Machine-learning estimates, not calculations

wurtzite GaN [P63mc], vacancy of Ga next to interstitial Ni / estimated DFT-HSE06 (remark: shallow levels aren't counted) / (−1/−2) level relative to the valence band maximum 2.66 eV
diamond (C), Bi-Cu pair (Bi_C–Cu_i) / ML-DFT-HSE06 (remark: shallow levels aren't counted) / (−1/−2) level relative to the valence band maximum 5.29 eV
rutile GeO2 [P42/mnm], Si-C pair (Si_Ge–C_i) / ML-estimated DFT-HSE06 (remark: shallow levels aren't counted) / (+1/0) level relative to the valence band maximum 2.97 eV
β-Ga2O3 [C2/m], Re-vacancy pair (Re_Ga–Vac_O) / ML-estimated DFT-HSE06 (remark: shallow levels aren't counted) / (+3/+2) level relative to the valence band maximum 2.22 eV
Si-I, Au-Cl pair (Au_Si–Cl_i) / surrogate DFT-HSE06 (remark: shallow levels aren't counted) / (+2/+1) level relative to the valence band maximum 0.01 eV
alpha-Al2O3 [R-3c], Cl on O's site next to interstitial vanadium (V, which isn't a vacancy) / ML-DFT-HSE06 (remark: shallow levels aren't counted) / (+3/+2) level relative to the valence band maximum 3.71 eV
ZnGaInO4 [P2/m], Li-W pair (Li_Zn–W_Zn), ordered alloy / ML-estimated DFT-HSE06 (remark: shallow levels aren't counted) / (+3/+2) level relative to the valence band maximum 1.9 eV
h-BN [P63/mmc], Na on B's site next to Si on N's site / ML-estimated DFT-HSE06 (remark: shallow levels aren't counted) / (−1/−3) level relative to the valence band maximum 5.05 eV
zinc-blende GaAs [F-43m], Ga on As's site next to interstitial Mn / ML-estimated DFT-HSE06 (remark: shallow levels aren't counted) / (0/−1) level relative to the valence band maximum 0.94 eV
hexagonal La2O3 [P-3m1], F-Te pair (F_O–Te_O) / ML-estimated DFT-HSE06 (remark: shallow levels aren't counted) / (+7/+5) level relative to the valence band maximum 0.7 eV
ZrHfO4 [Pc], Sr-Cr pair (Sr_Zr–Cr_i), ordered alloy / ML-DFT-HSE06 (remark: shallow levels aren't counted) / (+1/0) level relative to the valence band maximum 2.51 eV
rhombohedral perovskite AlLaO3, Li-N pair (Li_Al–N_O) / estimated DFT-HSE06 (remark: shallow levels aren't counted) / (+5/+4) level relative to the valence band maximum 0.19 eV